A fitted model's guesses for known or invented materials.

Formula; Theory; Remark; Static dielectric constant
(TiO₂)₀.₆₄₉(Ta₂O₅)₀.₂₉₇(La₂O₃)₀.₀₅₄ glass; ML-DFT (r2SCAN); a learned potential made the glass; 24.3
amorphous Ta40Zr37Pb23 oxide; ML-DFT (r2SCAN); a learned potential made the glass; 21.5
As₁₆Sb₂₅Te₅₉ glass; ML-DFT (r2SCAN); a learned potential made the glass; 39.4
amorphous In41Sn20Zn20Al19 oxide; ML-DFT (r2SCAN); a learned potential made the glass; 14.1
amorphous Sb35C65; ML-DFT (r2SCAN); a learned potential made the glass; 18.2
Si₀.₈₄Al₀.₁Y₀.₀₆O₀.₄₉₁N₀.₉₅₃ glass; ML-DFT (r2SCAN); a learned potential made the glass; 8.3
(La₂O₃)₀.₃₈(In₂O₃)₀.₃₄(Nb₂O₅)₀.₂₈ glass; ML-DFT (r2SCAN); a learned potential made the glass; 21.6
(TiO₂)₀.₆₂₁(Al₂O₃)₀.₂(Nb₂O₅)₀.₁₇₉ glass; ML-DFT (r2SCAN); a learned potential made the glass; 20.8
amorphous Te64Ba25Ca11 oxide; ML-DFT (r2SCAN); a learned potential made the glass; 15.0
amorphous K39Y28Ti17Sn16 oxide; ML-DFT (r2SCAN); a learned potential made the glass; 13.2
(Y₂O₃)₀.₈₄(Bi₂O₃)₀.₁₆ glass; ML-DFT (r2SCAN); a learned potential made the glass; 19.9
amorphous 65.8TiO2·24.2Al2O3·9.9MgO; ML-DFT (r2SCAN); a learned potential made the glass; 18.4
Ge₃₁Se₄₁S₂₈ glass; ML-DFT (r2SCAN); a learned potential made the glass; 6.98
(Al₂O₃)₀.₃₁₂(TiO₂)₀.₅₈₂(La₂O₃)₀.₁₀₆ glass; ML-DFT (r2SCAN); a learned potential made the glass; 18.1
amorphous La55Hf24Zr21 oxynitride with 43% N; ML-DFT (r2SCAN); a learned potential made the glass; 26.3
amorphous Y63La37 oxide; ML-DFT (r2SCAN); a learned potential made the glass; 21.1